* ML ZrNCl contacted by ZrSiSe: ML-r2SCAN+rVV10 unrelaxed work of separation 0.2 J/m²